ZrSiS/monolayer MoSSe (S side down) contact | ML-r2SCAN+rVV10 | work of adhesion W_adh for rigid separation: 0.31 J/m2
Bi(01-12)/monolayer MoS2 contact | ML-r2SCAN+rVV10 | work of adhesion W_adh for rigid separation: 0.36 J/m2
Pd(110)/monolayer SnS contact | ML-r2SCAN+rVV10 | work of adhesion W_adh for rigid separation: 3.01 J/m2
ZrTe2/monolayer ZrS2 contact | ML-r2SCAN+rVV10 | work of adhesion W_adh for rigid separation: 0.24 J/m2
monolayer PtTe2 on Nb(110) | ML-r2SCAN+rVV10 | work of adhesion W_adh for rigid separation: 2.02 J/m2
Td-MoTe2/monolayer MoSi2N4 contact | ML-r2SCAN+rVV10 | work of adhesion W_adh for rigid separation: 0.27 J/m2
Ir(111)/monolayer PdSe2 contact | ML-r2SCAN+rVV10 | work of adhesion W_adh for rigid separation: 2.70 J/m2
NiAl(110)/monolayer SnSe2 contact | ML-r2SCAN+rVV10 | work of adhesion W_adh for rigid separation: 4.49 J/m2
As(0001)/monolayer Bi2Te3 contact | ML-r2SCAN+rVV10 | work of adhesion W_adh for rigid separation: 0.28 J/m2
Al(111)/monolayer HfS2 contact | ML-r2SCAN+rVV10 | work of adhesion W_adh for rigid separation: 0.51 J/m2
TiN(110)/monolayer MoSi2N4 contact | ML-r2SCAN+rVV10 | work of adhesion W_adh for rigid separation: 0.76 J/m2
Ta(111)/monolayer GaSe contact | ML-r2SCAN+rVV10 | work of adhesion W_adh for rigid separation: 5.28 J/m2
monolayer ZrS2 on Ti3C2Cl2 | ML-r2SCAN+rVV10 | work of adhesion W_adh for rigid separation: 0.25 J/m2
In(001)/monolayer PbI2 contact | ML-r2SCAN+rVV10 | work of adhesion W_adh for rigid separation: 0.24 J/m2
Y(10-10)/monolayer MoSSe (S side down) contact | ML-r2SCAN+rVV10 | work of adhesion W_adh for rigid separation: 3.02 J/m2
monolayer PbI2 on ZrSiS | ML-r2SCAN+rVV10 | work of adhesion W_adh for rigid separation: 0.23 J/m2